hexagonal Mn2MgSe3 in P63/mcm was studied in ML-HSE06, where its estimated band gap equals 2.47 eV.
Within ML-HSE06+D3, HfSnO4 in P2/m is found to have an estimated band gap of 4.20 eV.